# Properties predicted by machine learning for materials that may not exist (not first-principles results)

ML-r²SCAN run on tetragonal Ag₄Pt₅Ge (P4/mmm) finished: reflectance at the local minimum of the reflection spectrum = 51.4 %
ML-r²SCAN run on triclinic Au₈IrZnY₅La₅ (P1) finished: reflectance at the local minimum of the reflection spectrum = 42.7 %
ML-r²SCAN run on monoclinic PtLiS₄ (P2₁/c) finished: reflectance at the local minimum of the reflection spectrum = 23.8 %
ML-r²SCAN run on monoclinic CuRh₂Ca₄ (C2/m) finished: reflectance at the local minimum of the reflection spectrum = 44.9 %
ML-r²SCAN run on orthorhombic Bi₄PtLa₂ (Amm2) finished: reflectance at the local minimum of the reflection spectrum = 45.4 %
ML-r²SCAN run on tetragonal AgMnBaSb (P4/nmm) finished: reflectance at the local minimum of the reflection spectrum = 32.8 %
ML-r²SCAN run on Th2Zn17-type Zn₁₇Sm₂ finished: reflectance at the local minimum of the reflection spectrum = 57.5 %
ML-r²SCAN run on monoclinic Sr₄Ge₂Ir₃Pt (C2/c) finished: reflectance at the local minimum of the reflection spectrum = 40.7 %
ML-r²SCAN run on monoclinic Au₂PtCa₄ (C2/m) finished: reflectance at the local minimum of the reflection spectrum = 40.5 %
ML-r²SCAN run on Lu4NiAl3 (Pmmm) finished: reflectance at the local minimum of the reflection spectrum = 51.5 %
ML-r²SCAN run on Ba2RhCa (Amm2) finished: reflectance at the local minimum of the reflection spectrum = 45.5 %
ML-r²SCAN run on tetragonal Rh₃Pt₅Ga₂Mn₆ (P4/mmm) finished: reflectance at the local minimum of the reflection spectrum = 53.2 %